Estimates only: a machine-learned model predicted what each named method would give, and no value below is a calculation or measurement. Some random noise has been added.

We consider Zn_{W}–Ga_{W} in 2H-WSe2, for which the ML-estimated HSE06 hybrid DFT E_bind (neutral pair from neutral constituents, positive = bound) is 0.6 eV.
Within the ML-estimated HSE06 hybrid DFT approximation, the Eb for neutral pair from neutral constituents (> 0 is attractive) for B on Ga's site next to interstitial Ni in β-Ga2O3 (C2/m) takes the value 1.27 eV.
When S on Se's site next to interstitial Zr in 2H-WSe2 (P63/mmc) is treated with ML-estimated HSE06 hybrid DFT, the binding energy (positive if they attract) (between neutral defects) is 0.9 eV.
Within the ML-estimated HSE06 hybrid DFT approximation, the binding energy (positive if they attract) (between neutral defects) for the (H_O + B_i) complex in bixbyite In2O3 (Ia-3) takes the value -0.28 eV.
Checked the ML-estimated HSE06 hybrid DFT pair binding energy (neutral pair from neutral constituents, positive = bound) for a complex of Re replacing B and a Fe interstitial defect in cubic BAs (F-43m) and got 0.9 eV.
